ML estimates for known or invented materials.

## FrAc2SbS2 in P-3m1
ML-r2SCAN+D4 results
predicted band-gap energy: 0.93 eV

## NiSrF4 in Pmn2_1
ML-HSE06 results
predicted band-gap energy: 6.28 eV

## Hf3CN2 in Immm
ML-r²SCAN results
resistivity ρ at 300 K: 12.5 μΩ cm

## TlYW2O8 in C2/c
ML-HSE06 results
ε_∞: 4.43

## Lu2ZnTe4 in Pnma, neutral Te vacancy, Te-rich
ML-r2SCAN+rVV10 results
formation enthalpy: 3.36 eV

## 66.9Al2O3·18.6GeO2·11.9MgO·2.5La2O3 glass
an ML model of a learned potential results
dens.: 3.23 g/cm³

## Na3NbO4·3H2O in R3
ML-r²SCAN results
ε_∞: 2.59

## Zn6In6Fe2AgAu in Cm
ML-r²SCAN results
formation enthalpy: 0.02 eV/atom

## CsPt2Se6 in P-31m, neutral Se vacancy, Se-rich
ML-r2SCAN+D4 results
formation enthalpy: 1.17 eV

## Al0.8125Ga0.1875As/Si0.25Ge0.75 on Si0.75Ge0.25(001)
ML-HSE06 + spin-orbit coupling results
remark: this method failed a lab check
conduction band offset (second layer relative to the first layer): 0.06 eV

## Pd2MnAl in Fm-3m, (331) surface
ML-r²SCAN results
surface energy σ: 1.59 J/m2

## Sr3Al3N5 in P-1
ML-r²SCAN results
remark: without LO-TO splitting
highest phonon wavenumber at q = 0 (without LO–TO splitting): 785 cm^-1

## CsCl(110) on top of Sr4P2O(001)
ML-r2SCAN+rVV10 with HSE06 band edges results
valence band offset (film relative to the substrate): -3.76 eV

## In0.5625Al0.4375P/CdS0.125Se0.875 heterojunction, (001) orientation, at the in-plane lattice constant of Zn0.625Cd0.375Se
ML-HSE06 + spin-orbit coupling results
remark: this method failed a lab check
conduction band offset (second layer relative to the first layer): -0.86 eV

## Rb3CuSi4(112) surface in Pmmn
ML-r2SCAN+D4 results
E_vac − E_VBM: 2.23 eV

## InAs0.9375P0.0625/Al0.5625Ga0.4375As0.3125Sb0.6875 on InP(110)
ML-HSE06 + spin-orbit coupling results
remark: this method failed a lab check
valence band offset (first layer relative to the second layer): -0.22 eV